{"compound": "Li₄Ni₅P₂PdO₁₅", "space_group": "C2", "system": "N_{O} defect", "method": "ML-r2SCAN with HSE06 band edges", "remark": "further charges may be stable", "(+1/0) donor level above the valence band [eV]": 0.30}
{"compound": "Cs₃Co₂F₉", "space_group": "P6₃/mmc", "system": "(0001) surface plane", "method": "ML-BEEF-vdW, on RPBE's structures", "ΔE_ads of H* (DFT, BEEF-vdW) [eV]": -0.12}